ML estimates.

| Compound | Space group | Case | Functional | Remark | Result |
|---|---|---|---|---|---|
| Ag2ZnGeS4 | I-4 | V on Zn's site | ML-DFT-HSE06 | further charges may be stable | (0/+1) level relative to the valence band maximum 1.36 eV |
| Sr4InBi8 | Pmm2 | - | ML-r²SCAN+rVV10 | - | predicted bandgap 0.00 eV |